The following values are all machine-learning estimates of the named functional's results, rather than calculations or measurements. Some random noise has been added.

For a system consisting of the Sb(0001)-on-Nb-ended aluminium diboride-type NbB2(0001) interface carrying 8.3e14 Mn atoms per square centimetre (remark: not checked against measurements), the ML-estimated r2SCAN relaxed work of adhesion is about 2.8 J/m2.
For the Fe_i defect at the interface that Ge(001) forms with NiAs (NiAs type) (remark: an idealized interface), the ML-estimated r2SCAN segregation energy per dopant atom is -2.7 eV.
Using ML-estimated r2SCAN, we find that the relaxed film-substrate work of separation for an interface holding a sheet density of 1.4e15 Cl atoms per cm² between Ni(111) and Hf-ended orthorhombic perovskite-type SrHfO3(101) (remark: not checked against measurements) is 0.8 J/m2.
[ML-estimated HSE06] The defect binding energy (pair and separate parts all uncharged, positive means bound) for a vacant Ga site paired with the Ru_In substitutional defect at nearest-neighbour distance in In0.5Ga0.5As, with In and Ga in alternate (001) planes (the real alloy is mostly random) is 0.2 eV.
With exchange and correlation described by ML-estimated r2SCAN, the segregation energy (negative when the best interface site is more stable than a site inside the semiconductor) for the Au_i defect at the interface that SiGe(110) forms with Lu (remark: an idealized interface) is about -3.4 eV.
At the ML-estimated HSE06 level, the binding energy (energy released when two neutral defects form a neutral pair) for a pair of adjacent defects in quartz-type GeO2 comprising Li on the Ge sublattice and the H_i defect is 5.23 eV.
This section concerns the Sn(100)-on-W-ended W2B(001) (CuAl2 structure) interface carrying 1.4e15 Cl atoms per square centimetre (remark: this method has passed no lab check, and failed one on pairs that react), whose relaxed separation work in ML-estimated r2SCAN+rVV10 is 1.09 J/m2.
In ML-estimated HSE06, the binding energy (cost of moving the two defects far apart, all species neutral) associated with Zr at a site normally held by Si with Au on a host lattice site as its nearest neighbour in Si is about 0.99 eV.
ML-estimated HSE06 predicts the neutral complex binding energy for interstitial Sc with one Na atom in place of a host Ge atom as its nearest neighbour in SiGe, ordered as zinc blende (the real alloy is random) to be about 3.00 eV.
Next is the nearest-neighbour configuration of an extra Zn atom between lattice sites and an interstitial vanadium atom in cuprite Cu2O, where ML-estimated HSE06 puts the binding energy (cost of moving the two defects far apart, all species neutral) at 1.7 eV.
For a single Te2Zn2V defect in Si (Fd-3m), the total binding energy (fully separated minus clustered, neutral charge states throughout) at the ML-estimated HSE06 level of theory is 9.7 eV.
The table lists the ML-estimated HSE06 pair binding strength (energy by which the neutral pair lies below its separate neutral constituents) for a defect pair in SiGe, ordered as zinc blende (the real alloy is random) with O occupying one Ge site next to one Sc atom in an interstitial position as 2.5 eV.
Within ML-estimated r2SCAN+rVV10, the relaxed work of separation (impurity left on the energetically preferred surface) for zircon-type ZrSiO4(101) covered first with 11.3 atoms of S per square nanometre and then with Au(001) (remark: this method failed a lab check: a work of adhesion's change between two substrates) comes to 0.6 J/m2.
The ML-estimated r2SCAN+rVV10 interfacial work of separation for Cr(110)/Ta-ended TaN(0001) (tungsten carbide structure) with an amount of F equivalent to 0.54 ML between film and substrate (remark: this method has passed no lab check, and failed one on pairs that react) is 1.2 J/m².
Note on C occupying one Si site at an interface site in the Cr3Si (A15)/SiGe(110) stack (remark: an idealized interface): dopant segregation energy with ML-estimated r2SCAN is about -1.3 eV.
The relaxed interfacial work of separation obtained with ML-estimated r2SCAN+rVV10 for the Sn(100)/SiC(11-20) (4H structure) interface after the addition of 3.7e14 atoms/cm² of O (remark: this method failed its lab check) is 2.8 J/m².
